{"compound": "orthorhombic Ba2InBi3", "space_group": "No. 62", "method": "ML-r2SCAN+rVV10", "absorptive part of the interband relative permittivity at 1 eV": 15.1}
{"compound": "orthorhombic La5HfZrSc3As7", "space_group": "No. 69", "method": "ML-r2SCAN+rVV10", "wavelength of the reflectance dip [nm]": 560}
{"compound": "Mg3MnCo8", "space_group": "R3m", "method": "ML-r²SCAN", "spectral reflectance R(λ) at 550 nm [%]": 61.1}
{"compound": "cubic CoSi2(111) on cubic LaPb3(110), fit 2", "method": "ML-r2SCAN+rVV10", "minimum interfacial distance [Å]": 2.73}
{"compound": "cubic NaRb2InF6", "space_group": "No. 225", "method": "ML-r2SCAN + spin-orbit coupling", "r2SCAN E_g w/ SOC [eV]": 6.45}
{"compound": "orthorhombic RbNa2Y3W2O12", "space_group": "No. 40", "method": "ML-r²SCAN", "E_form (SOC) [eV/atom]": -2.94}
{"compound": "Sc3Hf4Ir4Pt3Sb7", "space_group": "R3m", "method": "ML-r2SCAN shifted to the HSE06 gap", "coefficient of direct absorption for 589 nm light [per μm]": 9.1}
{"compound": "non-crystalline W20.3Zr11.9O33.9N33.9", "method": "ML-r2SCAN+rVV10", "remark": "a learned potential made the glass", "mean coordination of the cations": 5.46}
{"compound": "tetragonal LiMgVO4", "space_group": "No. 82", "method": "ML-r2SCAN+U", "magnetic moment per atom [μB per atom]": 0.000}
{"compound": "cubic RhAgP", "space_group": "No. 216", "method": "ML-r²SCAN", "Re(ε) at 633 nm": -2.8}
{"compound": "cubic NiMn2As", "space_group": "No. 225", "method": "ML-r²SCAN", "absolute value of the spin polarization at E_F [%]": 21.8}
{"compound": "orthorhombic NaSn2As3", "space_group": "No. 36", "system": "at 300 K", "method": "ML-r2SCAN+rVV10", "phonon frequency below which 90% of the heat is carried [cm^-1]": 84}
{"compound": "tetragonal BaCuPF", "space_group": "No. 129", "method": "ML-r²SCAN", "magnetic moment per atom [μB per atom]": 0.000}
{"compound": "triclinic ordered Zn0.5Hg0.5Cu2GeS4", "space_group": "No. 2", "method": "ML-r²SCAN", "E_b (electron polaron) [meV]": 8}
{"compound": "tetragonal SrHfPd", "space_group": "No. 129", "method": "ML-r²SCAN", "wavelength of the reflectance dip [nm]": 442}
{"compound": "tetragonal Yb2YFe3B2Au4", "space_group": "No. 123", "method": "ML-r²SCAN", "magnetic moment per atom [μB per atom]": 0.001}